Crystal; Space group; System; Method; Remark; Result
tetragonal Fe₂OSe; P4̄m2; O interstitial (Oᵢ), under the most favorable growth conditions for the defect; ML-r2SCAN+rVV10 with HSE06 band edges; further charges may be stable; formation energy with Fermi level in mid gap 1.01 eV
hexagonal AgCuAl₂O₄; P6̄m2; C incorporated on the O sublattice (C_O), under the most favorable growth conditions for the defect; ML-r2SCAN with HSE06 band edges; further charges may be stable; formation energy with Fermi level in mid gap 7.43 eV
InAsS4; P21/c; O on S's site, in the growth that favours it most; ML-r2SCAN with HSE06 band edges; further charges may be stable; formation energy with Fermi level in mid gap 0.45 eV
Sr3BiGaO6; P21/c; interstitial Ga, in the growth that favours it most; ML-r2SCAN with HSE06 band edges; further charges may be stable; formation energy with Fermi level in mid gap 3.92 eV
triclinic Ag₃Ba₃P₂S₈; P1; vacancy on the Ba sublattice (V_Ba), under the most favorable growth conditions for the defect; ML-r2SCAN with HSE06 band edges; further charges may be stable; formation energy with Fermi level in mid gap -0.21 eV
Ga2AlSb3; I-4m2; Si on Ga's site, in the growth that favours it most; ML-r2SCAN+rVV10 with HSE06 band edges; further charges may be stable; formation energy with Fermi level in mid gap 0.82 eV
CdS; F-43m; interstitial H; an ML model of the study of a defect (r2SCAN, against HSE06's band edges); further charges may be stable; defect's formation energy in mid-gap, under the growth that favours it 1.17 eV
La2HfGa2Ag2Se2O7; R3m; Se vacancy, in the growth that favours it most; ML-r2SCAN with HSE06 band edges; further charges may be stable; formation energy with Fermi level in mid gap 1.67 eV
tetragonal ordered Hf₀.₇₅Ti₀.₂₅O₂; I4̄2m; Fe incorporated on the Hf sublattice (Fe_Hf), under the most favorable growth conditions for the defect; ML-r2SCAN with HSE06 band edges; further charges may be stable; formation energy with Fermi level in mid gap 0.54 eV
PbGaSbO4; P42/m; Er on Sb's site, in the growth that favours it most; ML-r2SCAN with HSE06 band edges; further charges may be stable; formation energy with Fermi level in mid gap 1.48 eV
M'-type YbTaO₄; -; vacancy on the Ta sublattice (V_Ta), under the most favorable growth conditions for the defect; ML-r2SCAN with HSE06 band edges; further charges may be stable; formation energy with Fermi level in mid gap 5.06 eV
monoclinic TeSO₄; Cc; Ag incorporated on the Te sublattice (Ag_Te); an ML model of the study of a defect (r2SCAN, against HSE06's band edges); further charges may be stable; defect's formation energy in mid-gap, under the growth that favours it 1.09 eV
AgHg2AlSe4; I-42m; Ni on Al's site, in the growth that favours it most; ML-r2SCAN with HSE06 band edges; further charges may be stable; formation energy with Fermi level in mid gap 0.78 eV
titanite-type CaAlTaO₅; -; Ho incorporated on the Ca sublattice (Ho_Ca), under the most favorable growth conditions for the defect; ML-r2SCAN with HSE06 band edges; further charges may be stable; formation energy with Fermi level in mid gap -1.09 eV
Mg3BN3; P63/mmc; interstitial Pd; an ML model of the study of a defect (r2SCAN, against HSE06's band edges); further charges may be stable; defect's formation energy in mid-gap, under the growth that favours it 3.46 eV
tetragonal Mg₃SiO₅; P4/nmm; O interstitial (Oᵢ), under the most favorable growth conditions for the defect; ML-r2SCAN with HSE06 band edges; further charges may be stable; formation energy with Fermi level in mid gap 2.21 eV
monoclinic Ca₄SiN₄; P2₁/c; Zn incorporated on the Ca sublattice (Zn_Ca), under the most favorable growth conditions for the defect; ML-r2SCAN with HSE06 band edges; further charges may be stable; formation energy with Fermi level in mid gap 1.18 eV
hexagonal Rb₃Sb; P6₃/mmc; Ba incorporated on the Rb sublattice (Ba_Rb), under the most favorable growth conditions for the defect; ML-r2SCAN+rVV10 with HSE06 band edges; further charges may be stable; formation energy with Fermi level in mid gap -0.12 eV
ZnCO3; R-3c; Al on Zn's site, in the growth that favours it most; ML-r2SCAN with HSE06 band edges; further charges may be stable; formation energy with Fermi level in mid gap 0.31 eV
orthorhombic SrSO₄; Pnma; La incorporated on the Sr sublattice (La_Sr), under the most favorable growth conditions for the defect; ML-r2SCAN with HSE06 band edges; further charges may be stable; formation energy with Fermi level in mid gap 0.56 eV
monoclinic BaLa₂TiNiO₁₆; C2/c; vacancy on the Ni sublattice (V_Ni), under the most favorable growth conditions for the defect; ML-r2SCAN with HSE06 band edges; further charges may be stable; formation energy with Fermi level in mid gap 2.83 eV
Si2ON2; Cmc21; interstitial Cu; an ML model of the study of a defect (r2SCAN, against HSE06's band edges); further charges may be stable; defect's formation energy in mid-gap, under the growth that favours it 2.65 eV
As2Se2S; C2/m; P on Se's site, in the growth that favours it most; ML-r2SCAN+rVV10 with HSE06 band edges; further charges may be stable; formation energy with Fermi level in mid gap 0.60 eV
tetragonal Cu₂GaAlTe₄; I4̄; vacancy on the Te sublattice (V_Te), under the most favorable growth conditions for the defect; ML-r2SCAN+rVV10 with HSE06 band edges; further charges may be stable; formation energy with Fermi level in mid gap 2.51 eV
triclinic K₂NaH₂IO₆·4H₂O; P1̄; vacancy on the O sublattice (V_O), under the most favorable growth conditions for the defect; ML-r2SCAN+rVV10 with HSE06 band edges; further charges may be stable; formation energy with Fermi level in mid gap 0.95 eV
tetragonal CuGaS₂; I4̄2d; S antisite on the Ga site (S_Ga), under the most favorable growth conditions for the defect; ML-r2SCAN with HSE06 band edges; further charges may be stable; formation energy with Fermi level in mid gap 2.14 eV
orthorhombic Ca₅Al₂Ge₂N₈; Pbcn; vacancy on the Al sublattice (V_Al), under the most favorable growth conditions for the defect; ML-r2SCAN with HSE06 band edges; further charges may be stable; formation energy with Fermi level in mid gap 3.96 eV
Pb2Ti3O8; C2/m; Lu on Ti's site; an ML model of the study of a defect (r2SCAN+rVV10, against HSE06's band edges); further charges may be stable; defect's formation energy in mid-gap, under the growth that favours it 0.23 eV
rhombohedral Sb₂TeSe₂; R3m; Ca incorporated on the Se sublattice (Ca_Se), under the most favorable growth conditions for the defect; ML-r2SCAN+rVV10 with HSE06 band edges; further charges may be stable; formation energy with Fermi level in mid gap 1.75 eV
orthorhombic Ga₂O₃; Pbcn; Mg incorporated on the Ga sublattice (Mg_Ga), under the most favorable growth conditions for the defect; ML-r2SCAN with HSE06 band edges; further charges may be stable; formation energy with Fermi level in mid gap 1.33 eV
Mg3CdS4; Pmn21; interstitial H, in the growth that favours it most; ML-r2SCAN+rVV10 with HSE06 band edges; further charges may be stable; formation energy with Fermi level in mid gap 1.71 eV
HgBe3Se4; Pmn21; Sb on Se's site; an ML model of the study of a defect (r2SCAN+rVV10, against HSE06's band edges, with one trapped carrier's self-interaction removed); further charges may be stable; defect's formation energy in mid-gap, under the growth that favours it 1.82 eV